Surrogate-model predictions

monoclinic ZrO2 [P21/c], S_{O}–O_{i} complex
functional: ML-estimated HSE
pairing energy (positive means attraction) for Fermi level at the host's own trapped hole's level: 0.82 eV